Approximate values from a learned model for known or invented materials:

## amorphous silicon-carbon-nitrogen (78 at.% Si, 13 at.% C and 9 at.% N, ρ = 2.320 g/cm³)
ML-r2SCAN meta-GGA results
remark: a learned potential made the glass
εs: 16.7

## ordered Mg1.5Zn1.5N2(111) slab [P-42m, #111]
ML-r2SCAN meta-GGA results
surface energy σ: 1.29 J/m²

## LaNiIrAl5 [Imm2], neutral Al vacancy, Al-rich
ML-r2SCAN meta-GGA results
formation energy: 2.37 eV

## Fe3Ni20B6 [Fm-3m]
ML-r2SCAN, quasi-harmonic to first order results
mean linear thermal expansion coefficient at 300 K from r2SCAN: 10.4 10⁻⁶/K

## cubic Pt (100) contact on rhombohedral Ba3Nb2O8 (01-12)
ML-r2SCAN+rVV10 with HSE06 band edges results
remark: this method failed a lab check
electron Schottky barrier: 3.13 eV

## Cs2HgSiTe4 [I-42m, #121], neutral Te vacancy defect, Te-rich limit
ML-r2SCAN+rVV10 results
formation energy: 1.60 eV

## interface between W (110) and Pt-terminated PtCoO2 (0001)
ML-r2SCAN+rVV10 results
remark: this method failed a lab check
ideal work of separation: 6.52 J/m²

## PdCuIn2 [I4/mmm]
ML-r2SCAN meta-GGA results
bulk resistivity at room temperature: 9.9 μΩ cm